Ti₂N (titanium nitride) (No. 62) by ML-r2SCAN meta-GGA (remark: without LO-TO splitting) -> highest zone-center phonon frequency 618 cm⁻¹
CdZn(BO₃)F (No. 174), Li substitutional on Zn (Li_Zn) by ML-r²SCAN with HSE06 band edges (remark: further charges may be stable) -> transition level above valence band (+1/0) 0.51 eV